Predictions of a model fitted to DFT:

Q: What does ML-r2SCAN+rVV10 give for an orthorhombic NaAuS(001) slab [No. 68]?
A: The surface energy γ is 0.45 J/m^2.